Surrogate-model predictions

Q: What does estimated r2SCAN give for Zr migration by the vacancy mechanism in CdTe (F-43m) (zinc-blende, on Cd's site, paired with a vacancy of Cd, charge 0)?
A: The migration barrier is 1.34 eV.